The ML-estimated melting point of Si2Os is roughly 1765 K.
At room temperature the ML-estimated elastic constant C33 of Mg3Zn6Sn3Sb4As6 is approximately 68 GPa.
"Co3Al9Si [P63/mmc]","ML-estimated lattice constant a","6.6 Å"
LuIn10Os2; ML-estimated fusion temperature; 1139 K